# Neural-network predictions

ML-GW (G₀W₀@r²SCAN) run on KPb4Se5 in Pna21 finished: estimated band gap = 0.71 eV
ML-r²SCAN run on TiZr4O6 in C2/m, neutral vacancy on the O sublattice (VO), O-rich chemical potentials finished: defect formation energy = 5.87 eV
ML-r²SCAN+rVV10 run on monolayer ZrS3 on Cu(111) finished: unrelaxed work of separation = 1.50 J/m²
ML-r²SCAN run on Ti6PtAg (321) in Pm-3 finished: work function = 3.58 eV
ML-r²SCAN+rVV10 run on NaPb2LaBr8 in P2/m finished: hole mass = 1.30 m_e
ML-GGA-PBEsol run on SrAl3Ni6Ge3 in I4/mmm finished: bulk modulus = 106 GPa
ML-r²SCAN run on Li4Ca2ThAs4 in Immm, absolute temperature 300 K finished: isotopically pure lattice thermal conductivity = 3.5 W/(m K)
ML-HSE06 on a learned potential's paths run on Ce3Sb2N2 in C2, N_i migration, ion charge: 2, path: the easiest finished: migration barrier = 0.80 eV